Estimates, from a fitted model

# ML-estimated volume per atom [Å³]
EuPS₂N₄ is 16.44
YbIrBi is 22.3
CsYSe₂ is 32.1
BaTeCO₆ is 14.54
Al4W4O11 is 10.08
FePH₆BrO₅ is 10.99
Eu₃Cd₂In₂ is 29.9
Cd₂H₃BrO₃ (Pnma) is 13.15